Estimated by a model fitted to DFT

ML-predicted HSE06 run on β-Si3N4 (P63/m), lanthanum on the silicon site paired with zirconium in place of one silicon atom finished: pair binding energy at total charge +1 = 0.51 eV
ML-predicted r2SCAN run on C (Fd-3m), interstitially diffusing Lu in charge state +1, diamond-cubic finished: kinetic barrier to long-range diffusion = 3 eV
surrogate HSE06 run on fluorite CaF2, complex of tin substituting for calcium and an extra, interstitial hydrogen atom (remark: shallow levels aren't counted) finished: location of ε(-1/-3) above the valence band edge = 8.89 eV
estimated HSE06 run on silicon, complex of an Al_Si substitution and gallium replacing a silicon atom finished: binding energy of the complex formed via Al_Si(-1) + Ga_Si(-1) + h⁺ → Al_Si–Ga_Si(-1) = 0.19 eV
estimated HSE06 run on β-Ga2O3, interstitial Ni next to interstitial O finished: pair binding energy (Ni_i(0) + O_i(0) → Ni_i–O_i(0)) = 1.7 eV
surrogate HSE06 run on 3C-SiC (F-43m), In substituting for C beside As replacing a C atom finished: complex binding energy for total charge 0 = 0.24 eV
ML-HSE06 run on rutile SnO2, P at an O site paired with Ti in place of one Sn atom finished: binding energy of the pair in charge state +5 = 1.13 eV
ML-HSE06 run on wurtzite ZnO, N_O-F_i complex (remark: shallow levels aren't counted) finished: energy of the +1/0 transition above the valence band top = 1.25 eV